Learned estimates of DFT results for known or invented materials

| Crystal | Space group | Theory | Result |
|---|---|---|---|
| sodium zirconium chloride (Na2ZrCl6) | #162 | ML-r²SCAN+rVV10, averaged at 300 K | average effective mass of holes 2.92 mₑ |
| Te6H4MnHf3O4 | P21 | ML-r²SCAN+rVV10 | hole effective mass 0.89 mₑ |
| C6H4AgTa3O3 | #14 | ML-r²SCAN+rVV10 | hole effective mass 1.79 mₑ |
| RbCs2Ni2F7 | #139 | ML-r²SCAN+U | hole effective mass 15.8 mₑ |